Surrogate-model predictions for materials that may not exist (not first-principles results)

[ML-r2SCAN+rVV10 shifted to the HSE06 gap] YSb3Se6 (No. 31): birefringence Δn at 589 nm = 0.90
[ML-r2SCAN+rVV10] LaMg2Ni (Cmcm): bulk resistivity times mean free path along the axis where the product is largest = 32.2 ×10⁻¹⁶ Ω m²
[ML-r²SCAN] Al2CaBr8 (No. 12): bandgap (r2SCAN, SOC not included) = 4.66 eV
[ML-r²SCAN] Re2GeSi (P-6m2): largest principal value of ωp = 5.47 eV